These calculated values have been blurred a little, so none is exact

approximate HSE06 run on diamond cubic Si (space group Fd-3m), nearest-neighbor pair of indium in place of one silicon atom and bismuth substituting for silicon finished: binding energy (positive if they attract) (Fermi level at the valence band's top) = 0.51 eV
approximate HSE06 run on crystalline InGaZnO4, with Ga and Zn ordered in rows, Li at a site normally held by Zn directly beside a single O vacancy finished: binding energy for Li_Zn(-1) + v_O(0) → Li_Zn–v_O(-1) = -0.02 eV
approximate HSE06 run on 2H-MoS2 (space group P63/mmc), nearest-neighbour configuration of C on the S sublattice and the O-on-S substitution (remark: C_S–O_S(0) has its parts in two layers) finished: neutral binding energy = 0.19 eV
approximate HSE06 run on cubic In2O3, C on O's site next to interstitial H (remark: the host may rearrange around C_O–H_i(+5); C_O–H_i(+5) may not be converged; the host may rearrange around C_O(+4)) finished: fixed-charge binding energy for C_O(+4) + H_i(+1) → C_O–H_i(+5) = -1.39 eV
approximate HSE06 run on polar orthorhombic HfO2, N on O's site next to a vacancy of O (remark: the host may rearrange around N_O–v_O(+7); N_O–v_O(+7) may not be converged; the host may rearrange around N_O(+5); N_O(+5) may not be converged; a level of N_O–v_O may be missing) finished: binding energy of the pair in charge state +7 = -0.54 eV
approximate HSE06 run on ZrSiO4 (space group I41/amd), nitrogen on the oxygen site beside a F_O substitution (remark: the host may rearrange around F_O–N_O(-2)) finished: transition level for 0/-2 relative to the VBM = 5.66 eV
approximate HSE06 run on fluorite CaF2, O on F's site next to Y on Ca's site (remark: the host may rearrange around O_F–Y_Ca(+2)) finished: +2/+1 level, VBM-referenced = 1.48 eV
approximate HSE06 run on monoclinic Ga2O3, Ti on the Ga sublattice and a single Ca atom replacing Ga side by side finished: binding energy evaluated at the host's own trapped hole's level = 0.32 eV